Values estimated by a neural network for materials that may not exist:

When amorphous Se0.56As0.34S0.1 is calculated with ML-r2SCAN+rVV10 (remark: a learned potential made the glass), the density is 4.20 g/cm³. We ran ML-r2SCAN+rVV10 with HSE06 band edges on a Se vacancy in KAgZrSe3 (Cmcm, No. 63) (Δμ at the growth limit of lowest defect ΔH_f) (remark: further charges may be stable) and found that its formation energy with Fermi level in mid gap is 1.54 eV. We ran ML-r²SCAN on NiPdTe3 (P63mc, No. 186) and found that its resistivity at 300 K is 33.8 μΩ cm. We ran ML-r2SCAN+rVV10 on Ag2HgSiTe2Se2 (P-1, No. 2) and found that its shear modulus is 11.9 GPa. We ran ML-r2SCAN with HSE06 band edges on CaAl2 on AlGaN2(0001) (remark: this method failed a lab check) and found that its electron barrier is 1.07 eV. When Pnnm PtO2(100) on Fm-3m PbS(100) is calculated with ML-r2SCAN+rVV10 with HSE06 band edges, the valence offset (film less substrate) is -1.05 eV. When a Re3B/GaN(000-1) Schottky contact is calculated with ML-r2SCAN with HSE06 band edges (remark: this method failed a lab check), the electron barrier is 0.60 eV. When the InGaN (In fraction 0.125)/ZnO heterojunction (substrate: Cd0.0625Zn0.9375O(10−10)) is calculated with ML-HSE06 + SOC (remark: this method failed a lab check), the electron barrier from the first layer into the second is -0.02 eV. We ran ML-r²SCAN on the RhPtSn(013) surface (Pnma, No. 62) and found that its surface energy is 1.37 J/m². We ran an ML model of a dielectric-dependent hybrid + SOC on the β-Al0.5In0.5GaO3/β-Ga2O3 heterojunction (substrate: β-Al0.5Ga1.5O3(−201)) (remark: this method failed a lab check) and found that its hole barrier from the first layer into the second is 0.44 eV. We ran ML-r²SCAN on Ru2NbIn (Fm-3m, No. 225) and found that its plasma frequency is 1.28 eV. We ran ML-r²SCAN on V in an hcp Co matrix (T = 500 K) and found that its free energy of segregation to grain boundaries is -0.17 eV. We ran ML-r2SCAN+rVV10 with HSE06 band edges on PdSe2(001) with a Ti(0001) overlayer (remark: this method failed a lab check) and found that its electron barrier is 0.35 eV. When amorphous W0.56Si0.26Y0.18O2.47 is calculated with ML-r2SCAN+rVV10 (remark: a learned potential made the glass), the formation energy is -2.64 eV/atom. When Y3V4Ga5Pd6 (I4/mmm, No. 139) is calculated with ML-r²SCAN, the estimated band gap is 0.00 eV. We ran ML-r2SCAN with HSE06 band edges on a Nb3Ge/SiGe(001) Schottky contact (remark: this method failed a lab check) and found that its electron barrier is 0.54 eV. When the In6S7(101)/Cu2ZnSnS4(100) interface is calculated with ML-r2SCAN+rVV10 (remark: this method failed a lab check), the work of separation is 0.69 J/m². When Ga2CoScO6 (Fm-3m, No. 225) is calculated with ML-r2SCAN+U, the mean electron mass is 1.36 electron masses. We ran ML-r2SCAN+rVV10 on AgGaSn2Se6 (Cc) and found that its mean electron mass is 0.28 electron masses. We ran ML-r²SCAN on HfO2 with a La3Ti metal gate, with 2 O/nm² at the interface (remark: a learned potential made the glass; this method failed a lab check) and found that its effective work function is 3.30 eV. We ran ML-r2SCAN+rVV10 on a single Sb ↔ Te site swap in HoSbTe3 (R-3m, No. 166) (charge: 0) and found that its energy to exchange two nearby atoms is 1.03 eV. When Zr substituting for Mg in Mg3Te2Se (Cc, No. 9) (Δμ at the growth limit of lowest defect ΔH_f) is calculated with ML-r2SCAN+rVV10 with HSE06 band edges (remark: further charges may be stable), the formation energy with Fermi level in mid gap is 1.61 eV. We ran ML-r²SCAN on the ZrAu6Zn5(041) surface (Cmmm, No. 65) and found that its work function is 4.56 eV. We ran ML-r²SCAN on HfO2 with a crystalline Cr3MoN4 metal gate, with 4.5 O/nm² at the interface (remark: a learned potential made the glass; this method failed a lab check) and found that its effective work function is 5.15 eV. When the AlGaSb (Al fraction 0.6875)/InGaSb (In fraction 0.0625) heterojunction (substrate: InAs(001)) is calculated with ML-HSE06 + SOC (remark: this method failed a lab check), the hole barrier from the first layer into the second is -0.32 eV. When amorphous Zr0.59Hf0.23La0.1Si0.08O1.95 is calculated with ML-r2SCAN with HSE06's shift (remark: a learned potential made the glass; this method failed a lab check), the estimated Tauc gap is 5.25 eV. When Y3HfN4 (C2/m, No. 12) is calculated with ML-r²SCAN, the shear modulus is 148 GPa. When Rb3As4OBr6F7 (P1, No. 1) is calculated with ML-HSE, the energy of formation is -1.68 eV per atom. We ran ML-r2SCAN+rVV10 on Cu2HfI6 (P-1) and found that its mean electron mass is 1.37 electron masses. We ran ML-r²SCAN on Li3Ti3PbO8 (R-3m, No. 166) and found that its estimated band gap is 0.00 eV. When Fe(110) on In2O3(01−12) (corundum structure) is calculated with ML-r2SCAN+rVV10 (remark: this method failed a lab check), the work of separation is 2.49 J/m². We ran ML-r2SCAN with HSE06 band edges on Zr3Au on diamond(110) (remark: this method failed a lab check) and found that its electron barrier is 4.35 eV.